# Values estimated by a neural network for materials that may not exist (not calculations)

| formula | symmetry | functional | estimated E_gap [eV] |
|---|---|---|---|
| BaCuMgPS | Pnma | ML-HSE06+D3 | 1.36 |